ML estimates for real and hypothetical materials (not simulated directly):

Crystal	Symmetry	Theory	Static εr
V2Ge2Mo2O15	P4/nmm	ML-r²SCAN+U, with HSE06's ε∞	17.0